Within ML-r²SCAN, Y6Cu2Ni9Sn3W [Ibam] is found to have a G of 41.6 GPa. Within ML-r²SCAN, paired Mg-on-Ru and Ru-on-Mg antisites in RuMg6 [Cmcm] (charge: 0) is found to have a formation energy of a close antisite pair of 1.41 eV. A neutral As vacancy in Hf2Ni12As7 [P-6] (As-rich) was studied in ML-r²SCAN, where its formation energy E_f equals 1.51 eV. A Se-on-Na antisite defect (Se_Na) in Na3SbSe4 (sodium tetraselenoantimonate) [I-43m] was studied in ML-HSE06 (remark: further charges may be stable), where its (0/−1) acceptor level above the valence band equals 1.15 eV. the crystalline Ta3NbN4–a-HfO2 interface was studied in ML-r²SCAN (remark: a learned potential made the glass), where its work per unit area to separate the interface without relaxation equals 1.40 J/m². The (110) facet of Co2IrAl3 [Pm-3m] was studied in ML-r²SCAN, where its surface energy γ equals 2.29 J/m². Within ML-r²SCAN, the a-SiO2/a-HfO2 heterostructure with a ternary oxide interlayer of 50 cation% Ge and 50 cation% Li at a cation sheet density of 3.6×10¹⁴ cm⁻² (remark: a learned potential made the glass; this method failed a lab check; the HfO2 is largely crystalline) is found to have a threshold voltage shift ΔVth of -0.546 V. The (001) facet of Y2SiGeO7 [P-1] was studied in ML-r²SCAN, where its surface energy γ equals 1.05 J/m². Within ML-r2SCAN with HSE06's shift, amorphous Al79Sc21 oxide (remark: a learned potential made the glass; this method failed a lab check) is found to have an estimated Tauc optical gap of 5.93 eV. KNaWMo2O10 [P212121] was studied in ML-r2SCAN+U and HSE06, where its ε_inf equals 3.38. Within ML-r²SCAN, a neutral N monovacancy (V_N) in NiTi6N4 [R-3m] (N-rich) is found to have a formation energy E_f of 3.72 eV. La8AsZr4S3 [P-43m] was studied in ML-r2SCAN+rVV10, where its formation energy per atom equals -0.98 eV atom⁻¹. Within ML-r²SCAN, Ti4Nb4Ru [Immm] is found to have a K0 of 153 GPa. Within ML-r²SCAN, F2RuAl [Fm-3m] is found to have an estimated bandgap of 0.00 eV. Within ML-HSE06, the P self-interstitial (P_i) in In8Sb4AsP3 [C2] (remark: further charges may be stable) is found to have a (+1/0) donor level above the valence band of 0.39 eV. Within ML-HSE06, Y2W4O15 [P4/n] is found to have a total (electronic + ionic) dielectric constant of 8.4.